Machine-learning estimates, not calculations

Ga1 In1 O4 Zn1 [P2/m], complex of Sr on the Ga site and Sn on the Ga site, ordered alloy by ML-predicted HSE06 (remark: shallow levels aren't counted) -> transition level above valence band (+1/0) 0.44 eV
2H-WS$_2$ [P6$_3$/mmc], complex of a vacancy on the S sublattice and Ba on the W site by estimated HSE06 (remark: shallow levels aren't counted) -> transition level above valence band (0/-1) 0.75 eV
m-HfO$_2$, complex of an interstitial Cr atom and Y on the Hf site by estimated HSE06 (remark: shallow levels aren't counted) -> transition level above valence band (0/-1) 4.03 eV
beta-Si$_3$N$_4$, complex of Zn on the Si site and Si on the N site by ML-HSE06 -> binding energy (positive if they attract) (Si_N(+1) + Zn_Si(-2) → Si_N–Zn_Si(-1)) 1.76 eV
zircon-type HfSiO$_4$, Ba hopping between interstitial positions, doubly positive by ML-r2SCAN -> migration barrier 0.83 eV
monoclinic Ga$_2$O$_3$, complex of an interstitial Li atom and Na on the Ga site by surrogate HSE06 -> binding energy (positive if they attract) (between neutral defects) 3.94 eV
anatase TiO$_2$, W hopping between interstitial positions, doubly positive by estimated r2SCAN -> migration barrier 1.74 eV
baddeleyite (ZrO$_2$), complex of In on the Zr site and Be on the Zr site by estimated HSE06 (remark: shallow levels aren't counted) -> transition level above valence band (0/-1) 1.05 eV